Estimates, from a fitted model

For each compound: ML-estimated bulk modulus [GPa]; ML-estimated Debye temperature [K]; ML-estimated thermal conductivity [W/(m K)]
ScNi2O4 is 180 492 5.3
O₁₁Re₂Y₄ is 170 458 4.1
NiAs₀.₆B₁.₄ is 180 494 25
NaRu₄Sb₁₂ is 100 260 2.2
Co2Bi is 120 225 9
RbP3 is 13 187 1.9
Mg2FeF6 is 100 555 4.1
MgSe₃Si is 39 238 2.5
Mo₉N₇Se₆ is 100 316 12
Li3H7Pd (P42/mnm) is 26 444 3.5
OsNi2 is 280 440 54
Li₂Nd₂O₆Os is 110 389 2.3
CrF₃Rb is 58 353 2.4
Ru₅Ta₄ (P3̄m1) is 260 300 10
O₂P is 25 350 5.0
YbZnB5O10 is 180 698 7.7
Ta2SiSn (Pm-3n) is 170 287 19
Cl₂O₈RbTa is 18 221 1.3
CaNiO3 is 140 507 5.8
Fe₂Yb is 100 272 14
As₁₂Fe₄Y is 120 425 3.2
As₃Ca₂EuPd₃ is 71 231 12
Fe₃Ge₃O₁₂P₂ is 80 427 2.6
N₉NdZr₆ (Cmcm) is 200 564 3.8